Neural-network predictions (not first-principles results)

According to ML-r²SCAN+rVV10, the α-W(110)/cubic tantalum nitride (100) interface has a contact potential of 1.94 eV.

According to ML-r²SCAN+rVV10, Pm-3m NbO(100) on P63/mmc NbSe2(0001) has a contact potential of -2.49 eV.

At the ML-r²SCAN+rVV10 level, the tantalum phosphide (001)/tantalum nitride (11-20) [P-62m] interface shows a contact potential of -1.32 eV.

According to ML-r²SCAN+rVV10, the yttrium tetraboride (100)/α-W(100) interface, fit 3 has a contact potential of -0.56 eV.

According to ML-r²SCAN+rVV10, the tetragonal molybdenum dioxide (100)/scandium antimonide (100) interface has a contact potential of 1.89 eV.

At the ML-r²SCAN+rVV10 level, the V₂B₃(010)/niobium(100) interface shows a contact potential of 0.49 eV.

According to ML-r²SCAN+rVV10, the PtSn₂(110)/Hf₃AlN(021) interface has a contact potential of 0.27 eV.

According to ML-r²SCAN+rVV10, the Sc₃InN(100)/lanthanum bismuthide (100) interface has a contact potential of -0.43 eV.